ML-r2SCAN+rVV10 gives Ca2GaO6Sb (#6) a bulk elastic modulus of 171 GPa.
ML-r2SCAN+U and HSE06 gives Ba2FeTaO6 (barium iron tantalate) (#139) an electronic dielectric constant of 4.88.
ML-r2SCAN predicts that La2FeRhSi4 (Amm2) has an estimated Eg of 0.00 eV.
ML-r2SCAN predicts that Ta0.38Ti0.36Al0.13Zr0.13O2.125 glass (remark: a learned potential made the glass) has a low-frequency dielectric constant of 20.6.
ML-r2SCAN predicts that W0.97Te0.03O2.97 glass (remark: a learned potential made the glass) has a low-frequency dielectric constant of 12.9.
an ML model of the study of adsorption in HSE06+D4 (starting from r2SCAN's structures) predicts that a (02-1)-oriented surface of Cd4O5Rh (#2) has a HSE06-D4 adsorption energy of CH3 of 0.10 eV.
ML-r2SCAN+rVV10 predicts that a (20-21)-oriented surface of CaCdSe2 (#194) has an E_surf of 0.66 J/m^2.
ML-r2SCAN with HSE06 band edges gives a ScNi2Ga/InAlAs2 (001) Schottky contact (remark: this method failed a lab check) a Schottky barrier Φn of 0.25 eV.
ML-r2SCAN gives GeInSn4 (#38) a shear modulus of 21.2 GPa.
ML-HSE06+SOC gives an In0.25Al0.75As0.3125P0.6875/InGaP (18.75% In) heterostructure, coherently strained to (001)-oriented GaAs (remark: this method failed a lab check) a CBO (second layer relative to the first layer) of 0.16 eV.
ML-r2SCAN predicts that BaLaNbO6Sr (#16) has a mean linear CTE at 300 K of 9.2 10⁻⁶/K.
ML-r2SCAN gives In2LiN5Si2 (#4) an electron effective mass m* of 0.32 m_e.
ML-r2SCAN predicts that the (110) surface of Li3CdOF3 (P4/mmm) has an E_surf of 0.51 J/m^2.
an ML model of a learned potential gives amorphous Ge14Ga7Si62Se17 a mass per unit volume of 3.92 g cm⁻³.
ML-r2SCAN with HSE06 band edges gives Ge on La's site in LaSb3O9 (Cmcm) (remark: further charges may be stable) a (0/−1) level relative to the valence band maximum of 2.31 eV.
ML-PBEsol+U predicts that In2NaO6Os (#14) has an electronic dielectric constant of 6.54.